Estimates for ideal, clean interfaces

crystal  method  remark  work of separation [J/m²]
Ba(110) in contact with Al₂O₃(0001) (corundum structure)  ML-estimated r2SCAN+rVV10  this method failed a lab check: a work of adhesion's change between two substrates  1.59
tetragonal FePd(101)/hexagonal Ti₂GaC(0001) interface  ML-estimated r2SCAN+rVV10  -  4.63
cubic ZnAl₂O₄(100)/cubic SrTiO₃(110) interface  ML-estimated r2SCAN+rVV10  -  2.76
P-3m1 MgI2(0001) on Fm-3m BaTe(100)  ML-estimated r2SCAN+rVV10  -  0.21
tetragonal CdSnP₂(110)/tetragonal Si₃Ge(210) [diamond structure (310)] interface  ML-estimated r2SCAN+rVV10  -  1.97
F-43m AlP(110) on P3121 Se(10-10)  ML-estimated r2SCAN+rVV10  -  0.58
tetragonal Y₂BiO₂(001)/anti-ThCr2Si2-type La₂BiO₂(101) interface  ML-estimated r2SCAN+rVV10  -  1.99
hexagonal Sr(0001)/SnSe(010) (Cmcm) interface  ML-estimated r2SCAN+rVV10  this method failed a lab check: work of separation  1.09
In(101) in contact with TaN(101̄1) (ε-TaN structure)  ML-estimated r2SCAN+rVV10  this method has passed no lab check, and failed one on pairs that react  1.68
P-31m SrSb2O6(10-12) on I41/a SrWO4(001)  ML-estimated r2SCAN+rVV10  -  1.05
orthorhombic BaSiN₂(010)/cubic CaF₂(110) interface  ML-estimated r2SCAN+rVV10  -  0.64
cubic V₃Ge(110)/cubic RhSi(110) interface  ML-estimated r2SCAN+rVV10  -  5.14
P63/mmc Ti2AlC(0001) on F-43m GaN(111)A  ML-estimated r2SCAN+rVV10  this method failed a lab check: work of separation  5.27
P42/mnm V8N(100) on Fd-3m LiZn(100)  ML-estimated r2SCAN+rVV10  -  2.67
orthorhombic TiSi(001)/thortveitite-type Lu₂Si₂O₇(010) interface  ML-estimated r2SCAN+rVV10  this method failed a lab check: work of separation  1.44
cubic Fe(111)/orthorhombic PtGe₂(110) interface  ML-estimated r2SCAN+rVV10  -  3.21